Machine-learning estimates, not calculations

* m-hafnium dioxide, complex formed by a Fe interstitial defect and a Li interstitial defect: surrogate hybrid DFT (HSE06) binding energy of the complex ((Feᵢ-Liᵢ)⁺ formed from Feᵢ⁰ + Liᵢ⁺, positive = bound) 0.21 eV
* hexagonal gallium(III) nitride, complex formed by As substituting for N and F substituting for N: surrogate hybrid DFT (HSE06) binding energy of the complex (neutral defects, positive = bound) 0.84 eV